Estimates, from a fitted model

Columns: ML-estimated mean atomic volume [Å³]; ML-estimated total thermal conductivity [W/mK]; ML-estimated bulk modulus [GPa]; ML-estimated ΔH_f [eV/atom]
ZnSrSiO3F2 | 12.2, 2.1, 91, -3.19
PH7Ge3SiN2O4 | 12.1, 1.6, 22.1, -0.88
RuTm3F3 | 17.3, 2.9, 88, -2.62
TaPO (P2_1/c, monoclinic) | 13.6, 7.9, 220, -1.78
Co3MgB4 | 8.7, 26, 210, -0.31
LiScAl4Te8 | 30, 1.1, 28.0, -0.82
Tm3Si4Pd4 | 17.1, 10, 137, -1.00
CoKN4O6F3 | 13.7, 1.2, 19.2, -0.86
NaRbP2H4Se2O6 | 14.9, 0.8, 22.8, -1.63
Ag5LaBa2Te6 (C2/m, monoclinic) | 30, 0.41, 37.9, -0.95
AgErCl4 (C2/c) | 25, 0.60, 31.4, -1.94
AsH2C5S3 | 15.7, 3.3, 10.1, 0.26
Fe3Zr2Cs13Cl27 | 33, 0.51, 17.1, -2.09
Hf3RbS4Br2 | 25, 2.8, 32.6, -1.77
Re2NaBa3O9 | 14.2, 1.7, 110, -2.50
Fe11NaO17 | 10.6, 6.5, 180, -1.73